Machine-learning estimates (not simulated directly).

ML-DFT (r2SCAN) run on TiVH4 (space group #123) finished: predicted bandgap energy = 0.00 eV
ML-DFT (r2SCAN) run on Ta3Zn5Fe4Rh2W (space group #162) finished: predicted bandgap energy = 0.00 eV
ML-DFT (r2SCAN) run on Rb2RuCl5F (space group I4mm) finished: predicted bandgap energy = 0.62 eV
ML-r²SCAN0 run on Sr4Bi2O (space group #107) finished: predicted bandgap energy = 2.44 eV
ML-DFT (r2SCAN) run on LiScSb (space group #129) finished: predicted bandgap energy = 0.00 eV
ML-DFT (r2SCAN) run on NiCuAs2 (space group P-3m1) finished: predicted bandgap energy = 0.00 eV
ML-DFT (r2SCAN) run on LaMgAl3C2N2 (space group #12) finished: predicted bandgap energy = 0.85 eV
ML-DFT (r2SCAN) run on LiBMoSiN4 (space group #163) finished: predicted bandgap energy = 1.01 eV
ML-r²SCAN+rVV10 run on CaFe3B (space group #31) finished: predicted bandgap energy = 0.00 eV
ML-r²SCAN+rVV10 run on Ag3TiF7 (space group R3m) finished: predicted bandgap energy = 1.94 eV
ML-DFT (r2SCAN) run on Sc4RuOs (space group #15) finished: predicted bandgap energy = 0.00 eV
ML-DFT (r2SCAN) run on La6C3SeS2 (space group #2) finished: predicted bandgap energy = 0.00 eV
ML-DFT (r2SCAN) run on Ca4PdGa (space group #15) finished: predicted bandgap energy = 0.00 eV
ML-r²SCAN+U run on Zn7CdSe8F48 (space group P21/c) finished: predicted bandgap energy = 5.05 eV
ML-vdW-DF3-opt2 run on RbNaLuP2S9 (space group P2/c) finished: predicted bandgap energy = 1.61 eV
ML-DFT (r2SCAN) run on W2FeMoSi2 (space group Cmcm) finished: predicted bandgap energy = 0.00 eV